ML-HSE06 gives the (111) surface of Ca2Ge3O8 [C2/m] (from the bulk band edges) an ionization energy of 7.86 eV. ML-r2SCAN gives orthorhombic Cs$_{3}$TlNi$_{2}$Te$_{4}$ [No. 63] an electronic permittivity by r2SCAN of 8.1. ML-r2SCAN predicts that WNi$_{4}$ deposited on diamond(100) has an interface energy of 3.59 J/m². ML-r2SCAN with HSE06's shift predicts that amorphous Y-Zr-Sc-O (cation ratio Y:Zr:Sc = 72:25:3) (remark: a learned potential made the glass; this method failed a lab check) has a predicted Tauc gap of 5.28 eV. ML-r2SCAN gives triclinic CdAl$_{3}$AsSe$_{4}$ [No. 1] an electronic permittivity of 6.04. ML-r2SCAN gives orthorhombic Na$_{4}$Ca$_{4}$Al$_{3}$Pt$_{5}$ [No. 65] a plasma frequency of 3.13 eV. ML-r2SCAN+rVV10 with HSE06 band edges gives V(100) (Im$\bar{3}$m) deposited on BP(100) (F$\bar{4}$3m) (remark: this method failed a lab check) an electron barrier of 0.90 eV. ML-r2SCAN predicts that amorphous Sr-Si-Zr-O (cation ratio Sr:Si:Zr = 54:35:11) (remark: a learned potential made the glass) has a static dielectric constant of 11.2. ML-r2SCAN+rVV10 predicts that RuAl(110) on top of B-terminated rhombohedral MoB2-type MoB$_{2}$(0001) (remark: this method failed a lab check) has a work of separation of 4.21 J/m². ML-r2SCAN+rVV10 predicts that amorphous Na-Se-In (31 at.% Se and 8 at.% In, balance Na) (remark: a learned potential made the glass) has a Young's modulus of 27.1 GPa. ML-r2SCAN gives trigonal Y$_{2}$CuMg$_{3}$ [No. 156] a plasma frequency of 3.19 eV. ML-r2SCAN predicts that AlHfVO6 [P2/c] has a formation energy of -3.11 eV per atom. ML-HSE06 gives the hexagonal K$_{2}$OsO$_{3}$(0001) surface [No. 176] (from the bulk band edges) an ionization energy of 4.01 eV. ML-HSE06 gives the Ba$_{K}$ defect in triclinic K$_{3}$AlAs$_{2}$ [No. 2] (remark: further charges may be stable) a transition level above valence band (+1/0) of 1.03 eV. ML-r2SCAN+rVV10 gives amorphous B51Si28Pd15Ga6 oxide (remark: a learned potential made the glass) a formation energy of -2.43 eV/atom. ML-r2SCAN gives hexagonal Zr$_{3}$Ti$_{2}$Ga$_{3}$ [No. 193] (remark: without LO-TO splitting) a highest zone-center phonon of 287 cm⁻¹. ML-HSE06 gives monoclinic Y$_{4}$AgO$_{3}$ [No. 13] a predicted band gap of 0.00 eV. ML-r2SCAN+rVV10 gives tetragonal Ti$_{3}$SiPt$_{3}$Rh$_{5}$ [No. 107] a bulk modulus of 254 GPa. ML-r2SCAN with HSE06 band edges predicts that LaSe deposited on Ga$_{2}$AsP(001) (remark: this method failed a lab check) has an electron barrier of 1.18 eV. ML-r2SCAN gives tetragonal PtAg$_{5}$Ni$_{4}$ [No. 123] a predicted band gap of 0.00 eV. ML-HSE06 gives the Vac$_{Rb}$ defect in rhombohedral Cs$_{2}$RbAg$_{3}$Bi$_{2}$ [No. 166] (remark: further charges may be stable) a transition level above valence band (+1/0) of 0.01 eV. ML-r2SCAN, quasi-harmonic to first order predicts that monoclinic Nb$_{2}$SiO$_{7}$ [No. 5] has a mean linear thermal expansion at 300 K by r2SCAN of 2.9 10⁻⁶/K. ML-r2SCAN predicts that monoclinic Ru$_{15}$Al$_{3}$Sc$_{2}$ [No. 10] has a predicted band gap of 0.00 eV. ML-r2SCAN predicts that Pa10Co3Ni2C10 [I4/mmm] has a predicted band gap of 0.00 eV.